Sc6AgRuC2 (space group I4/mcm)
functional: ML-DFT (PBEsol)
compression modulus: 109 GPa

rhombohedral PtFe6Te2 (space group R-3)
functional: ML-r²SCAN+D4
compression modulus: 66 GPa

Mo4Sn2Rh3Ir7 (space group P-4m2)
functional: ML-r2SCAN meta-GGA
compression modulus: 293 GPa

triclinic PdLa15Se16S8 (space group P1)
functional: ML-r²SCAN+rVV10
compression modulus: 61 GPa